# Properties predicted by machine learning for known or invented materials (not simulated directly)

[ML-r²SCAN shifted to the HSE06 gap] magnesium peroxide (space group No. 15): ideal PCE at 0.5 μm absorber thickness (direct transitions only) = 0.0 %
[ML-r2SCAN] Ni3P2 (space group Pnma): spectral width of the hyperbolic regime = 0.000 eV
[ML-r²SCAN+rVV10] SnTeO3 (space group Pnma): predicted smallest direct gap including spin–orbit coupling (SOC) = 2.66 eV
[ML-r2SCAN] K2Ca3Si3Se10 (space group C2/c): vibrational free energy at 1000 K = -423 meV per atom